Estimated by a model fitted to DFT

At the ML-estimated r2SCAN+rVV10 level, P6/mmm La₁₀Si₈O₃(101̄0) deposited on P4₂/mnm IrO₂(100) shows a W_sep of 4.04 J m⁻². At the ML-estimated r2SCAN+rVV10 level, Pm3̄m NdHg(110) deposited on Pm3̄m MgAu(111) shows a W_sep of 1.94 J m⁻². At the ML-estimated r2SCAN+rVV10 level, P2₁/m MoTe₂(001) deposited on I4₁/amd Sn(101) shows a W_sep of 0.49 J m⁻². At the ML-estimated r2SCAN+rVV10 level, P21/c Pd7Se2(10-1) on Fm-3m NaCl(100) (remark: this method failed a lab check: work of separation) shows a W_sep of 0.56 J m⁻².